Estimates, from a fitted model

# ML-estimated enthalpy of formation [eV/atom]; ML-estimated volume per atom [Å³]; ML-estimated Debye temperature [K]
Sn$_2$AuI$_7$ -0.38 39 103
molybdenum triselenide -0.49 22 208
Cs$_3$MoNO$_3$ -1.7 25 160
Cu$_3$Sb$_{0.75}$Sn$_{0.25}$S$_4$ -0.32 19.6 295
FeAsS$_4$ -0.30 20 300
K$_3$CuF$_5$ -2.7 16.4 310
Rb$_2$LiPrCl$_6$ -2.4 29 200
Se$_5$Pb$_3$ -0.34 27 155
sodium orthophosphate -2.5 12.4 481
Bi$_7$Br$_2$Cl$_3$O$_8$ -1.3 19.1 191
Al$_{11}$Te$_3$ -0.18 23 297
iridium sesquiselenide -0.37 18.2 281
VSiO$_4$ -2.8 10.4 676
RbPrF$_4$ -4.0 16.6 291
Na$_2$Se$_5$ -0.54 27 175
Ca$_3$Ni$_5$Ge$_9$O$_{26}$ -2.0 11.5 489